Crystal; Space group; Theory; Elastic modulus [GPa]
Pt8Pd4Ca; I4/mmm; ML-r2SCAN; 174
Ga2SiO5; C2; ML-r2SCAN+rVV10; 154
CaTi6VP8; Fm-3m; ML-r2SCAN; 200
V2SrN2Bi; P6_3/mmc; ML-r2SCAN; 107
RhNiZr2; P2_1/c; ML-r2SCAN; 102
ZrNH; P4/nmm; ML-r2SCAN; 261
SnSbMnS4; P21; ML-r2SCAN+rVV10; 38.3
W5Nb9O24; Pmm2; ML-r2SCAN; 213
Ta4Hg2N; Fd-3m; ML-r2SCAN+rVV10; 192
Ga2In2SiTe4; C2; ML-r2SCAN+rVV10; 48.6
Al3Ag2NiGaSc2; Amm2; ML-r2SCAN; 128
YLa2Na3S6; C2/m; ML-r2SCAN; 67
Ra7Ba25S32; Pm-3m; ML-LDA; 59
NH4NiF3; C2/m; ML-r2SCAN+rVV10; 69
CoCrTi(PO4)3; R3c; ML-r2SCAN+U; 172
NbPaAg2O6; C2/m; ML-r2SCAN; 108